* monoclinic Na5SiAs3 in P21/c, (100) surface, from the bulk band edges: ML-HSE06 ionization potential 3.2 eV
* trigonal lithium actinium phosphide (Li3AcP2) in P-3m1: ML-r²SCAN electron effective mass 0.4 m_e
* FrTlBaO3 in Cmcm: ML-DD-r²SCANH with spin-orbit coupling predicted band gap 3.2 eV
* monoclinic C9H9F3N2O3S in P21: ML-r²SCAN+rVV10 formation energy -0.5 eV/atom
* monoclinic GeV2S4 in C2/m: ML-rev-vdW-DF2 predicted band gap 0.0 eV
* triclinic As2RuSCl5 in P-1: ML-HSE06 predicted band gap 2.1 eV
* amorphous Si63Hf20Co17 oxide: ML-r²SCAN+rVV10 (remark: a learned potential made the glass) density 3.9 g/cm³
* Ga0.875In0.125P/Al0.5625Ga0.4375As0.625P0.375, strained to AlP0.875Sb0.125 (110): ML-HSE06 + spin-orbit coupling (remark: this method failed a lab check) hole barrier from the first layer into the second 0.0 eV
* In0.25Ga0.75As/InP on GaAs(001): ML-HSE06 + spin-orbit coupling (remark: this method failed a lab check) electron barrier from the first layer into the second 0.1 eV
* monoclinic cesium niobium oxide (CsNb3O8) in P21/m, (111) surface: ML-r²SCAN ionization potential 6.9 eV
* hexagonal BaGeTeO6 in P-6c2, (11-20) surface, from the bulk band edges: ML-r²SCAN ionization potential 7.8 eV
* Sr2Zn12Sn3Bi2O20 in C2: ML-r²SCAN hole mass 3 m_e
* monoclinic strontium aluminate (SrAl2O4) in P21/c, point defect F_{O}, growth conditions giving the lowest defect formation energy: ML-r²SCAN with HSE06 band edges (remark: further charges may be stable) formation energy with Fermi level in mid gap -0.2 eV
* In2AlP3 in P3m1, at 300 K: ML-r²SCAN+rVV10 isotopically pure lattice thermal conductivity 36 W/(m K)
* Re(10-10)/WSe2 monolayer junction: ML-r²SCAN+rVV10 unrelaxed work of separation 1.3 J/m²
* monoclinic lanthanum scandium sulfide (La3Sc2S7) in Cm, S diffusion via vacancies, ion charge: -2, path: the easiest: ML-HSE06 on a learned potential's paths migration barrier 1.1 eV
* monoclinic cesium thallium cerium sulfide (Cs3TlCe2S6) in C2/m: ML-HSE06 predicted band gap 1.3 eV
* monoclinic calcium tin arsenide (Ca5Sn2As6) in P2/m: ML-r²SCAN+rVV10 hole mass 0.4 m_e
* Sc2N in P63mc: ML-r²SCAN predicted band gap 0.0 eV
* Al2Mo3N6 in Ccce: ML-r²SCANh predicted band gap 1.0 eV
* monoclinic TlTeSe3 in P21/c, point defect N_{Se}: ML-HSE06 (remark: further charges may be stable) transition level above valence band (0/-1) 0.1 eV
* orthorhombic lanthanum aluminate (LaAlO3) in Pnma, La diffusion via vacancies, ion charge: 3, path: the easiest: ML-r²SCAN on a learned potential's paths migration barrier 4.4 eV
* cubic Zr2P4SeO9 in Fd-3m: ML-HSE06 predicted band gap 2.7 eV
* orthorhombic Cs2BiWO4(PO4) in Ibca, (011) surface: ML-r²SCAN surface energy 0.3 J/m2
* monoclinic CsAuTe2Se in C2/c, (001) surface, from the bulk band edges: ML-r²SCAN+rVV10 ionization potential 4.3 eV
* triclinic CuZnP2O7 in P-1: ML-r²SCAN hole mass 11 m_e
* Cs2RbBiF6 in Fm-3m: ML-r²SCAN electronic permittivity 2.3
* non-crystalline Si–Ta–O–N (34.3 at.% Si, 1.1 at.% Ta, 51.7 at.% O and 12.9 at.% N): an ML model of a learned potential density 2.6 g/cm³
* tetragonal magnesium gold titanium sulfide (Mg2AuTiS4) in I-42m: ML-r²SCAN hole mass 5 m_e
* non-crystalline K59.1Zr3.8O37.1: ML-r²SCAN+rVV10 (remark: a learned potential made the glass) density 3.2 g/cm³
* cubic ordered GaGe0.25Si0.75 in P-43m, (100) surface: ML-r²SCAN ionization potential 4.8 eV
* monoclinic MgSnAsN in Cc, (010) surface: ML-r²SCAN+rVV10 ionization potential 5.2 eV